Machine-learning estimates, not calculations

Formula, Space group, System, Functional, Result
4H-carborundum, -, scandium substitutional on silicon neighboring a beryllium substitutional on carbon, estimated HSE06 hybrid DFT, binding energy (positive if they attract) (between neutral defects) 1.71 eV
diamond cubic Si, Fd-3m, Re on Si's site next to interstitial O, ML-estimated HSE06 hybrid DFT, binding energy (positive if they attract) (Fermi level at the valence band's top) 0.26 eV
gallium mononitride, -, potassium substitutional on gallium neighboring a carbon substitutional on nitrogen, ML-estimated HSE06 hybrid DFT, binding energy (positive if they attract) (C_N(0) + K_Ga(+1) → C_N–K_Ga(+1)) 2.35 eV
diamond-cubic Ge, Fd-3m, P on Ge's site next to interstitial Li, ML-estimated HSE06 hybrid DFT, binding energy (positive if they attract) (P_Ge(+1) + Li_i(+1) + 2 e⁻ → P_Ge–Li_i(0)) 0.02 eV
aluminium nitride, -, lithium interstitial neighboring an arsenic substitutional on nitrogen, surrogate HSE06 hybrid DFT, binding energy (positive if they attract) (between neutral defects) 0.28 eV
monoclinic zirconium oxide, -, native oxygen interstitial neighboring the beryllium interstitial, ML-HSE06 hybrid DFT, binding energy (positive if they attract) (Fermi level at the conduction band's bottom) 0.19 eV
monoclinic hafnium dioxide, P21/c, nitrogen interstitial neighboring a lanthanum substitutional on hafnium, ML-HSE06 hybrid DFT, binding energy (positive if they attract) (La_Hf(-1) + N_i(-3) → La_Hf–N_i(-4)) -0.17 eV
Si2N2O, Cmc21, Be on Si's site next to Nb on Si's site, surrogate HSE06 hybrid DFT, binding energy (positive if they attract) (Be_Si(-2) + Nb_Si(0) → Be_Si–Nb_Si(-2)) 0.33 eV